Estimates, from a fitted model

The ML-estimated modulus of rigidity of Nb0.99C0.01 is 38 gigapascals. The tabulated ML-estimated shear modulus μ of ScTi is 33.1 gigapascals.